Surrogate-model predictions

The (Ba_Si + K_i) complex in alpha-quartz silicon(IV) oxide was studied in estimated HSE (remark: shallow levels aren't counted), where its (0/-1) defect level above the top of the valence band equals 2.5 eV.
Within surrogate HSE, the (As_Hf + K_i) complex in ferroelectric orthorhombic hafnium(IV) oxide is found to have a complex binding energy for neutral defects (positive = bound) of 3.4 eV.
Interstitial cobalt diffusion in 4H-carborundum (doubly positive) was studied in ML-estimated HSE, where its migration barrier equals 2.43 eV.
The (V_Ga + Cr_i) complex in cubic gallium monoarsenide was studied in ML-HSE, where its complex binding energy for V_Ga′ + Cr_i• ⇌ (V_Ga–Cr_i)× (positive = bound) equals 1.93 eV.
Within ML-predicted HSE, Mn migration by the interstitial mechanism in Al2O3 [R-3c] (corundum, charge +2) is found to have a migration barrier of 3.5 eV.
Interstitial cobalt diffusion in tetragonal zirconium(IV) oxide (singly positive) was studied in surrogate r²SCAN, where its migration barrier equals 2.04 eV.
Within ML-predicted HSE, the (Ag_Hf + Y_Zr) complex in ordered Hf0.5Zr0.5O2 [Pc] (ordered alloy phase) is found to have a complex binding energy for neutral defects (positive = bound) of 0.83 eV.
Within ML-estimated r²SCAN, interstitial antimony diffusion in diamond-cubic elemental silicon (singly negative) is found to have a migration barrier of 0.84 eV.
Interstitial platinum diffusion in fluorite-type calcium difluoride (net charge 0) was studied in surrogate r²SCAN, where its migration barrier equals 1.04 eV.
Within ML-HSE, the (As_N + F_i) complex in wurtzite gallium mononitride (remark: shallow levels aren't counted) is found to have a (+1/-1) defect level above the top of the valence band of 1.25 eV.